non-crystalline 83.5Al2O3·10.7B2O3·5.8ZrO2 by ML-r²SCAN+rVV10 (remark: a learned potential made the glass) => tensile modulus 152 GPa
amorphous Ni56Y32Si12 by ML-r²SCAN (remark: a learned potential made the glass) => formation energy relative to the pure elements -0.43 eV/atom